Sc3CrMo4Se8S8 (C2)
functional: ML-r2SCAN+rVV10
electron effective mass: 4 m_e

Sc2BC2 (I4/mmm)
functional: ML-GGA-PBEsol
formation energy: -0.6 eV/atom

AgPaSe3 (C2/m)
functional: ML-r²SCAN
electron effective mass: 11 m_e

Ti3NbIn2N2 (P3m1)
functional: ML-r²SCAN
bulk modulus: 159 GPa

a-Zr-Ta-O (cation ratio Zr:Ta = 87:13)
functional: ML-r2SCAN+rVV10
remark: a learned potential made the glass
density: 5.9 g/cm³

Nb3Ga/GaN(0001) Schottky contact
functional: ML-r2SCAN with HSE06 band edges
remark: this method failed a lab check
electron barrier: 0.7 eV

In0.4375Ga0.5625As0.5625P0.4375/In0.5625Ga0.4375P on MgS0.5Se0.5(001)
functional: ML-HSE06 + spin-orbit coupling
remark: this method failed a lab check
hole barrier from the first layer into the second: 0.3 eV

ScSi(001) [Cmcm] on top of Pd3B(001) [Pnma]
functional: ML-r2SCAN+rVV10
remark: this method failed a lab check
work of separation: 3.2 J/m²

Ba4NiPdRh (Fdd2)
functional: ML-r²SCAN
plasma frequency: 1.7 eV

a-SiO2/(Ba,Al)O_x/a-HfO2 (Ba:Al = 75:25 in the interlayer)
functional: ML-r²SCAN
remark: a learned potential made the glass; this method failed a lab check; the HfO2 is largely crystalline
threshold shift: -1.08 V

Cs8Ba4Fe3O6 (P21/m), (110) surface
functional: ML-r²SCAN
surface energy: 0.2 J/m2

NaIn3P2Se2 (P-4m2), Y at the Se position
functional: ML-HSE
remark: further charges may be stable
transition level above valence band (+1/0): 1.2 eV